Values estimated by a neural network (not simulated directly).

Task: estimate the ML-r2SCAN meta-GGA result for the (001) face of SnCF₈ (space group P4̄2₁m).
Answer: valence band maximum below the vacuum level 10.3 eV

Task: estimate the ML-r²SCAN+rVV10 result for the (010) face of Tl₄GeSiS₆ (space group P1).
Answer: valence band maximum below the vacuum level 5.2 eV

Task: estimate the ML-r2SCAN meta-GGA result for the (110) face of PSc₅O₈ (space group F4̄3m).
Answer: valence band maximum below the vacuum level 3.6 eV

Q: What does ML-r2SCAN meta-GGA give for the (201) face of Zn₂GaSnI₃ (space group Pmm2)?
A: The valence band maximum below the vacuum level is 5.1 eV.

Task: estimate the ML-r2SCAN meta-GGA result for the (010) face of SOCl₂ (space group P2₁/c).
Answer: valence band maximum below the vacuum level 7.6 eV

Q: What does ML-r2SCAN meta-GGA give for the (001) face of GdLu₇Ge₄O₂₀ (space group P1̄)?
A: The valence band maximum below the vacuum level is 5.6 eV.

Task: estimate the ML-r2SCAN meta-GGA result for the (112̄0) face of AlSeF (space group P6̄m2).
Answer: valence band maximum below the vacuum level 6.6 eV

Q: What does ML-r²SCAN+rVV10 give for the (001) face of SrHF (space group P4/nmm)?
A: The valence band maximum below the vacuum level is 5.4 eV.

Task: estimate the ML-r²SCAN+rVV10 result for the (210) face of Ba₂GeO₄ (space group Pnma).
Answer: valence band maximum below the vacuum level 5.6 eV

Task: estimate the ML-r2SCAN meta-GGA result for the (0001) face of Po₂ZrO₆ (space group P3̄m1).
Answer: valence band maximum below the vacuum level 6.3 eV

Task: estimate the ML-r²SCAN+U result for the (120) surface of FeCo7Ag8O16 (space group Pmn21).
Answer: valence band maximum below the vacuum level 5.1 eV

Task: estimate the ML-r²SCAN+rVV10 result for the (010) face of GeCl₃ (space group Pnma).
Answer: valence band maximum below the vacuum level 8.0 eV